Learned estimates of DFT results for real and hypothetical materials (not simulated directly).

With ML-HSE06 + spin-orbit coupling, we obtain for an Al$_{0.5625}$Ga$_{0.4375}$As$_{0.4375}$P$_{0.5625}$/Ga$_{0.6875}$In$_{0.3125}$P heterostructure on GaAs(001) (remark: this method failed a lab check) an E$_c$(In$_{0.3125}$Ga$_{0.6875}$P) - E$_c$(Al$_{0.5625}$Ga$_{0.4375}$As$_{0.4375}$P$_{0.5625}$) of 0.2 eV.
With ML-HSE06 + spin-orbit coupling, we obtain for a MgSe/Al$_{0.3125}$Ga$_{0.6875}$P$_{0.125}$Sb$_{0.875}$ heterostructure on Si$_{0.25}$Ge$_{0.75}$(001) (remark: this method failed a lab check) an E$_c$(Al$_{0.3125}$Ga$_{0.6875}$P$_{0.125}$Sb$_{0.875}$) - E$_c$(MgSe) of -0.1 eV.
Calculations on an Al$_{0.9375}$Ga$_{0.0625}$As$_{0.5625}$P$_{0.4375}$/Ga$_{0.5625}$Al$_{0.4375}$As heterostructure on ZnSe(110) with ML-HSE06 + spin-orbit coupling (remark: this method failed a lab check) yield an E$_c$(Al$_{0.4375}$Ga$_{0.5625}$As) - E$_c$(Al$_{0.9375}$Ga$_{0.0625}$As$_{0.5625}$P$_{0.4375}$) of 0.4 eV.
Calculations on an In$_{0.1875}$Ga$_{0.8125}$As$_{0.625}$P$_{0.125}$Sb$_{0.25}$/Al$_{0.5}$In$_{0.5}$As heterostructure on InP$_{0.75}$Sb$_{0.25}$(001) with ML-HSE06 + spin-orbit coupling (remark: this method failed a lab check) yield an E$_c$(In$_{0.5}$Al$_{0.5}$As) - E$_c$(In$_{0.1875}$Ga$_{0.8125}$As$_{0.625}$P$_{0.125}$Sb$_{0.25}$) of 0.3 eV.
With ML-HSE06 + spin-orbit coupling, we obtain for In0.75Al0.1875Ga0.0625As/Al0.125Ga0.875As0.1875Sb0.8125 on InAs0.25P0.75(001) (remark: this method failed a lab check) an E$_c$(Al$_{0.125}$Ga$_{0.875}$As$_{0.1875}$Sb$_{0.8125}$) - E$_c$(In$_{0.75}$Al$_{0.1875}$Ga$_{0.0625}$As) of 0.7 eV.
Calculations on ZnSe0.5625Te0.4375/In0.375Ga0.625As on InAs(001) with ML-HSE06 + spin-orbit coupling (remark: this method failed a lab check) yield an E$_c$(In$_{0.375}$Ga$_{0.625}$As) - E$_c$(ZnSe$_{0.5625}$Te$_{0.4375}$) of -0.9 eV.
With ML-HSE06 + spin-orbit coupling, we obtain for an In$_{0.8125}$Ga$_{0.1875}$As$_{0.4375}$P$_{0.5625}$/InP$_{0.8125}$As$_{0.1875}$ heterostructure on InP(001) (remark: this method failed a lab check) an E$_c$(InAs$_{0.1875}$P$_{0.8125}$) - E$_c$(In$_{0.8125}$Ga$_{0.1875}$As$_{0.4375}$P$_{0.5625}$) of 0.1 eV.
With ML-HSE06 + spin-orbit coupling, we obtain for a GaN/Zn$_{0.9375}$Cd$_{0.0625}$O heterostructure on GaN(10$\bar{1}$0) (remark: this method failed a lab check) an E$_c$(Cd$_{0.0625}$Zn$_{0.9375}$O) - E$_c$(GaN) of -0.5 eV.
With ML-HSE06 + spin-orbit coupling, we obtain for a Zn$_{0.375}$Mg$_{0.625}$Se$_{0.625}$Te$_{0.375}$/ZnTe$_{0.875}$Se$_{0.125}$ heterostructure on ZnTe(110) (remark: this method failed a lab check) an E$_c$(ZnSe$_{0.125}$Te$_{0.875}$) - E$_c$(Zn$_{0.375}$Mg$_{0.625}$Se$_{0.625}$Te$_{0.375}$) of 0.3 eV.
With ML-HSE06 + spin-orbit coupling, we obtain for a Ga$_{0.25}$In$_{0.75}$As/Al$_{0.375}$Ga$_{0.625}$As$_{0.8125}$Sb$_{0.1875}$ heterostructure on InP(001) (remark: this method failed a lab check) an E$_c$(Al$_{0.375}$Ga$_{0.625}$As$_{0.8125}$Sb$_{0.1875}$) - E$_c$(In$_{0.75}$Ga$_{0.25}$As) of 0.7 eV.
Calculations on a GaSb$_{0.0625}$P$_{0.9375}$/Ga$_{0.3125}$Al$_{0.6875}$As heterostructure on InP(110) with ML-HSE06 + spin-orbit coupling (remark: this method failed a lab check) yield an E$_c$(Al$_{0.6875}$Ga$_{0.3125}$As) - E$_c$(GaP$_{0.9375}$Sb$_{0.0625}$) of 0.5 eV.
Calculations on a ZnSe$_{0.8125}$S$_{0.1875}$/Mg$_{0.4375}$Zn$_{0.5625}$S heterostructure on GaAs(001) with ML-HSE06 + spin-orbit coupling (remark: this method failed a lab check) yield an E$_c$(Zn$_{0.5625}$Mg$_{0.4375}$S) - E$_c$(ZnS$_{0.1875}$Se$_{0.8125}$) of 0.3 eV.
With ML-HSE06 + spin-orbit coupling, we obtain for In0.625Al0.25Ga0.125P/Al0.625Ga0.375As0.375Sb0.625 on GaSb(001) (remark: this method failed a lab check) an E$_c$(Al$_{0.625}$Ga$_{0.375}$As$_{0.375}$Sb$_{0.625}$) - E$_c$(In$_{0.625}$Al$_{0.25}$Ga$_{0.125}$P) of 0.5 eV.
Calculations on an Al$_{0.625}$Ga$_{0.375}$As$_{0.125}$P$_{0.875}$/AlSb$_{0.1875}$As$_{0.8125}$ heterostructure on InP(110) with ML-HSE06 + spin-orbit coupling (remark: this method failed a lab check) yield an E$_c$(AlAs$_{0.8125}$Sb$_{0.1875}$) - E$_c$(Al$_{0.625}$Ga$_{0.375}$As$_{0.125}$P$_{0.875}$) of 0.4 eV.
Calculations on a Ga$_{0.875}$In$_{0.125}$P/In$_{0.125}$Al$_{0.875}$As$_{0.9375}$P$_{0.0625}$ heterostructure on In$_{0.25}$Ga$_{0.75}$P(001) with ML-HSE06 + spin-orbit coupling (remark: this method failed a lab check) yield an E$_c$(In$_{0.125}$Al$_{0.875}$As$_{0.9375}$P$_{0.0625}$) - E$_c$(In$_{0.125}$Ga$_{0.875}$P) of -0.3 eV.
With ML-HSE06 + spin-orbit coupling, we obtain for a Mg$_{0.5625}$Zn$_{0.4375}$Se/AlSb$_{0.4375}$As$_{0.5625}$ heterostructure on InAs$_{0.0625}$P$_{0.9375}$(001) (remark: this method failed a lab check) an E$_c$(AlAs$_{0.5625}$Sb$_{0.4375}$) - E$_c$(Zn$_{0.4375}$Mg$_{0.5625}$Se) of 0.2 eV.
With ML-HSE06 + spin-orbit coupling, we obtain for a CdSe/In$_{0.5}$Al$_{0.5}$As$_{0.5625}$Sb$_{0.4375}$ heterostructure on MgS$_{0.3125}$Te$_{0.6875}$(001) (remark: this method failed a lab check) an E$_c$(In$_{0.5}$Al$_{0.5}$As$_{0.5625}$Sb$_{0.4375}$) - E$_c$(CdSe) of 0.6 eV.
Calculations on CdS0.375Se0.625/In0.1875Al0.25Ga0.5625As0.25Sb0.75 on Al0.25Ga0.75Sb(110) with ML-HSE06 + spin-orbit coupling (remark: this method failed a lab check) yield an E$_c$(In$_{0.1875}$Al$_{0.25}$Ga$_{0.5625}$As$_{0.25}$Sb$_{0.75}$) - E$_c$(CdS$_{0.375}$Se$_{0.625}$) of 0.6 eV.
With ML-HSE06 + spin-orbit coupling, we obtain for a Ga$_{0.75}$In$_{0.25}$As/In$_{0.1875}$Ga$_{0.8125}$As$_{0.5625}$Sb$_{0.4375}$ heterostructure on GaAs(001) (remark: this method failed a lab check) an E$_c$(In$_{0.1875}$Ga$_{0.8125}$As$_{0.5625}$Sb$_{0.4375}$) - E$_c$(In$_{0.25}$Ga$_{0.75}$As) of 0.3 eV.
Calculations on an In$_{0.0625}$Al$_{0.9375}$As$_{0.25}$Sb$_{0.75}$/GaSb$_{0.8125}$P$_{0.1875}$ heterostructure on GaSb(001) with ML-HSE06 + spin-orbit coupling (remark: this method failed a lab check) yield an E$_c$(GaP$_{0.1875}$Sb$_{0.8125}$) - E$_c$(In$_{0.0625}$Al$_{0.9375}$As$_{0.25}$Sb$_{0.75}$) of -0.5 eV.
Calculations on a GaP$_{0.125}$As$_{0.875}$/Ge$_{0.875}$Si$_{0.125}$ heterostructure on AlAs$_{0.3125}$P$_{0.6875}$(001) with ML-HSE06 + spin-orbit coupling (remark: this method failed a lab check) yield an E$_c$(Si$_{0.125}$Ge$_{0.875}$) - E$_c$(GaAs$_{0.875}$P$_{0.125}$) of -0.1 eV.
Calculations on In0.3125Ga0.6875As0.75Sb0.25/In0.625Ga0.375As0.625P0.375 on InP(110) with ML-HSE06 + spin-orbit coupling (remark: this method failed a lab check) yield an E$_c$(In$_{0.625}$Ga$_{0.375}$As$_{0.625}$P$_{0.375}$) - E$_c$(In$_{0.3125}$Ga$_{0.6875}$As$_{0.75}$Sb$_{0.25}$) of -0.1 eV.
Calculations on a Zn$_{0.75}$Cd$_{0.25}$S$_{0.8125}$Te$_{0.1875}$/Al$_{0.0625}$In$_{0.9375}$P heterostructure on AlAs(001) with ML-HSE06 + spin-orbit coupling (remark: this method failed a lab check) yield an E$_c$(In$_{0.9375}$Al$_{0.0625}$P) - E$_c$(Zn$_{0.75}$Cd$_{0.25}$S$_{0.8125}$Te$_{0.1875}$) of -0.1 eV.
Calculations on an In$_{0.5625}$Al$_{0.0625}$Ga$_{0.375}$As/Al$_{0.1875}$In$_{0.8125}$As heterostructure on In$_{0.625}$Al$_{0.375}$As(001) with ML-HSE06 + spin-orbit coupling (remark: this method failed a lab check) yield an E$_c$(In$_{0.8125}$Al$_{0.1875}$As) - E$_c$(In$_{0.5625}$Al$_{0.0625}$Ga$_{0.375}$As) of 0.1 eV.